- Mo(110) on V-ended VB2(0001) (aluminium diboride structure): ML-r2SCAN+rVV10 (remark: this method failed a lab check) work of separation 5.78 J/m²
- Sr3Mn2AlAs6Pd11 (P4mm): ML-r²SCAN formation energy from the elements -0.74 eV/atom
- GaAs1−xSbx (x = 0.625)/In0.25Al0.6875Ga0.0625As, strained to InP (001): ML-HSE06+SOC (remark: this method failed a lab check) CBO (In0.25Al0.6875Ga0.0625As − GaAs0.375Sb0.625) 0.22 eV
- SiO2/HfO2 (amorphous, oxide dipole layer with Gd/Y = 75/25): ML-r²SCAN (remark: a learned potential made the glass; this method failed a lab check; the HfO2 is largely crystalline) gate threshold voltage shift -0.439 V
- InAs1−xPx (x = 0.25)/In0.4375Al0.375Ga0.1875As, strained to InP (001): ML-HSE06+SOC (remark: this method failed a lab check) CBO (In0.4375Al0.375Ga0.1875As − InAs0.75P0.25) 0.44 eV
- La(111) on top of HfSiO4(100) (zircon type): ML-r2SCAN+rVV10 (remark: this method failed a lab check) work of separation 1.33 J/m²
- MoTiCa2O6 (Fm-3m), (110) surface plane: ML-r²SCAN vacuum work function 3.82 eV
- DyTi2Fe3Ge2B4 (C2/m): ML-r²SCAN average linear thermal expansion coefficient at room temperature 8.0 10⁻⁶/K